Surrogate-model predictions

Within surrogate r2SCAN+rVV10, Hf3Te2(001) (I4/mmm) on top of TiO2(112) (I4_1/amd) (remark: this method failed a lab check: work of separation) is found to have a work of separation of 0.4 J/m².